The numbers that follow are not calculations or measurements: all are machine-learned estimates of what the specified method would give. Some random noise has been added.

Turning to an extra Al atom between lattice sites and Li at an interstitial site side by side in Ge (Fd-3m), the ML-HSE06 complex binding energy (sum of the two neutral formation energies minus that of the neutral pair) amounts to 0.5 eV.
In the case of a vacancy left by a missing N atom and an interstitial W atom in adjacent positions in the wurtzite AlN lattice (remark: all defects neutral), the binding energy from ML-HSE06 is 3.6 eV.
The value we adopt for the ML-HSE06 pairwise binding energy of an interstitial O atom with the Hf_i defect as its nearest neighbour in fluorite CeO2 (remark: all defects neutral) is 2.6 eV.
For a system consisting of Sr(111) deposited over 5.1 atoms of P per square nanometre on TiAl-ended antiperovskite-type Ti3AlC(001) (remark: this method has passed no lab check, and failed one on pairs that react), the ML-r2SCAN+rVV10 work of separation (relaxed separated slabs minus the joined interface, per unit area, with the impurity on its preferred side) is 1.4 J/m2.
The neutral-pair binding energy obtained with ML-HSE06 for Pd at a site normally held by Sn adjacent to Cl substituting for O in SnO (P4/nmm) is about 2.4 eV.
Property: impurity-modified work of separation; system: Ag(001) in contact with WO2(111) (tugarinovite structure) across an interface containing Cr at 1 monolayer coverage (remark: not checked against measurements); ML-r2SCAN value: 1.96 J/m².
ML-HSE06 predicts the defect-pair binding energy (all species neutral, positive for attraction) for the nearest-neighbour pair of substitutional C on the Ga site and Te substituting for Sb in zinc-blende GaSb to be about 0.48 eV.
